Estimates from a network trained on simulations for known or invented materials (not calculations).

With ML-r2SCAN, we obtain for one nitrogen and one zirconium atom with their lattice sites swapped in ZrN in P6<sub>3</sub>/mmc (charge: 0) an energy to exchange two nearby atoms of 12.59 eV.
With ML-r2SCAN+rVV10, we obtain for the Ag<sub>2</sub>HgSiTe<sub>2</sub>Se<sub>2</sub> (11-1) surface in C2 (from the bulk band edges) an ionization energy of 5.31 eV.
Calculations on hexagonal Co(10-10) on top of cubic YNiSb(100) with ML-r2SCAN+rVV10 (remark: this method failed a lab check) yield a work of separation of 2.76 J/m².
Calculations on amorphous Ta67Ti33 oxide with ML-r2SCAN with HSE06's shift (remark: a learned potential made the glass; this method failed a lab check) yield a predicted Tauc gap of 4.33 eV.
With ML-r2SCAN, we obtain for CdGaON in Pca2<sub>1</sub> (remark: without LO-TO splitting) a highest zone-center phonon frequency of 702 cm-1.
With ML-r2SCAN+rVV10 with HSE06 band edges, we obtain for AgMg(110) on SrO(001) (rock salt structure) an electron barrier of 1.88 eV.
Calculations on orthorhombic TmCo5P3 in Pnma, orthorhombic with ML-r2SCAN yield a shear modulus of 113 GPa.
With ML-r2SCAN, we obtain for GeVS2 in P63/mmc a predicted band gap of 0.00 eV.
With ML-r2SCAN, we obtain for Zr<sub>6</sub>CuPdPt<sub>2</sub>Se<sub>5</sub> in Imm2 a plasma frequency of 2.20 eV.
Calculations on amorphous Si<sub>0.34</sub>Te<sub>0.13</sub>Se<sub>0.37</sub>S<sub>0.16</sub> with ML-HSE06 (remark: a learned potential made the glass) yield a predicted gap without tail states of 2.68 eV.
Calculations on BaGa<sub>5</sub>Si<sub>3</sub> in Cmcm with ML-HSE06 yield a predicted band gap of 0.00 eV.
With ML-r2SCAN+rVV10, we obtain for the Cu(100)/single-layer PdS<sub>2</sub> junction a unrelaxed work of separation of 1.33 J/m².
With ML-RPBE, we obtain for the (110) surface of Co5Ga4 in I4/mmm an adsorption energy of O by RPBE of 0.23 eV.
With ML-r2SCAN+rVV10 with HSE06 band edges, we obtain for orthorhombic MgTi<sub>2</sub>O<sub>5</sub>(001) on an As<sub>2</sub>Se<sub>3</sub>(001) (C2/m) substrate a valence offset (film less substrate) of -1.94 eV.
Calculations on Hg<sub>5</sub>Zn<sub>7</sub>S<sub>12</sub> in P2<sub>1</sub> with ML-r2SCAN yield an electronic permittivity by r2SCAN of 6.62.
With ML-r2SCAN, we obtain for the MnSn<sub>2</sub>Sb<sub>2</sub>TeO<sub>12</sub> (100) surface in P2<sub>1</sub> (from the bulk band edges) an ionization energy of 6.78 eV.
Calculations on GaB15As8P8 in C2 with ML-DD-r2SCANH with spin-orbit coupling yield a predicted band gap of 1.65 eV.
With ML-r2SCAN, we obtain for the KNa<sub>3</sub>Dy<sub>4</sub>Si<sub>4</sub>O<sub>16</sub> (010) surface in P-1 a surface energy of 0.94 J/m2.
With ML-r2SCAN, we obtain for the (131) surface of La3GaN in Cmcm a work function of 2.62 eV.
With ML-r2SCAN+U, we obtain for Sr<sub>3</sub>FeCrO<sub>6</sub> in P2<sub>1</sub>/c (temperature: 300 K) an isotopically pure lattice thermal conductivity of 4.9 W/(m K).
Calculations on a neutral magnesium vacancy defect in Mg<sub>12</sub>O<sub>23</sub> in P1 (Mg-rich limit) with ML-r2SCAN yield a formation energy of 6.86 eV.
Calculations on Cs12Co5V6O24 in C2/m with ML-r2SCAN+U yield a shear modulus of 12.8 GPa.
With ML-r2SCAN+rVV10 with HSE06 band edges, we obtain for cubic PbSe(110) on a cubic MgO(100) substrate, fit 2 a valence offset (film less substrate) of 1.90 eV.
Calculations on the Y<sub>5</sub>Cu<sub>4</sub>Zn (101) surface in P4/mmm with ML-r2SCAN yield a work function of 3.13 eV.